Ti₂CCl₂/1L-Sb₂Te₃ by ML-r²SCAN+rVV10 => unrelaxed separation energy per unit area 0.2 J/m2
monolayer Sb2Te3 on TiN(110) by ML-r²SCAN+rVV10 => unrelaxed separation energy per unit area 1.6 J/m2
Co(0001)/1L-PdS₂ by ML-r²SCAN+rVV10 => unrelaxed separation energy per unit area 2.2 J/m2
Pt(111)/1L-WSi₂N₄ by ML-r²SCAN+rVV10 => unrelaxed separation energy per unit area 0.6 J/m2